Properties predicted by machine learning for known or invented materials (not first-principles results)

formula & functional & remark & separation work [J/m²] \\
\hline
Ni(001) deposited on MoB(110) (α-MoB structure) & ML-r²SCAN+rVV10 & this method failed a lab check & 4.44 \\
Ni(001) deposited on WC-ended W$_{2}$C(110) (ζ-Fe2N structure) & ML-r²SCAN+rVV10 & this method failed a lab check & 4.61 \\
Fe(110) deposited on SnO$_{2}$(101) (rutile structure) & ML-r²SCAN+rVV10 & this method failed a lab check & 2.95 \\
Tl(0001) on Ti-ended CaTiO3(010) (orthorhombic perovskite structure) & ML-r²SCAN+rVV10 & this method failed a lab check & 0.60 \\
Au(001) deposited on MgTiO$_{3}$(0001) (ilmenite structure) & ML-r²SCAN+rVV10 & this method failed a lab check & 0.77 \\
CoAl(110) deposited on CaTiO$_{3}$(001) (orthorhombic perovskite structure) & ML-r²SCAN+rVV10 & this method failed a lab check & 1.30 \\
Au(001) on NbB(010) (CrB structure) & ML-r²SCAN+rVV10 & this method failed a lab check & 3.71 \\
Ag(001) deposited on YSi(111) (CrB structure) & ML-r²SCAN+rVV10 & this method failed a lab check & 1.89 \\
Ga(010) deposited on ZnO(10$\bar{1}$0) (wurtzite structure) & ML-r²SCAN+rVV10 & this method failed a lab check & 1.42 \\
Zn(0001) deposited on CaCO$_{3}$(10$\bar{1}$4) (calcite structure) & ML-r²SCAN+rVV10 & this method failed a lab check & 0.44 \\
Rh(001) deposited on Sc$_{2}$O$_{3}$(110) (bixbyite structure) & ML-r²SCAN+rVV10 & this method failed a lab check & 1.67 \\
Ru(0001) deposited on YSi(010) (CrB structure) & ML-r²SCAN+rVV10 & this method failed a lab check & 3.14 \\
Ag(001) deposited on Nb$_{2}$C(01$\bar{1}$2) (anti-CdI2 structure) & ML-r²SCAN+rVV10 & this method failed a lab check & 2.54 \\
CuPd(110) deposited on V-ended V$_{3}$Si(001) (A15 structure) & ML-r²SCAN+rVV10 & this method failed a lab check & 4.09 \\
Re(0001) deposited on WSi$_{2}$(110) (molybdenum disilicide structure) & ML-r²SCAN+rVV10 & this method failed a lab check & 5.10 \\
TiN(001) deposited on Sn-ended Zr$_{2}$SnC(0001) (211 MAX structure) & ML-r²SCAN+rVV10 & this method failed a lab check & 1.56 \\
W(110) deposited on Si$_{2}$N$_{2}$O(110) (sinoite structure) & ML-r²SCAN+rVV10 & this method failed a lab check & 2.39 \\
TiN(001) on WO2(100) (tugarinovite structure) & ML-r²SCAN+rVV10 & this method failed a lab check & 1.64 \\
Pt(001) on BeAl2O4(101) (olivine structure) & ML-r²SCAN+rVV10 & this method failed a lab check & 1.48 \\
Sr(111) on TiO2-ended BaTiO3(001) (cubic perovskite structure) & ML-r²SCAN+rVV10 & this method failed a lab check & 2.21 \\
Be(0001) deposited on TeO$_{2}$(101) (paratellurite structure) & ML-r²SCAN+rVV10 & this method failed a lab check & 1.80 \\
Cu(111) on TiAl-ended Ti3AlN(111) (antiperovskite structure) & ML-r²SCAN+rVV10 & this method failed a lab check & 4.03 \\
Sb(0001) deposited on V-ended V$_{3}$Si(111) (A15 structure) & ML-r²SCAN+rVV10 & this method failed a lab check & 2.24 \\
Cr(110) deposited on S-ended Ti$_{2}$SC(0001) (211 MAX structure) & ML-r²SCAN+rVV10 & this method failed a lab check & 3.01 \\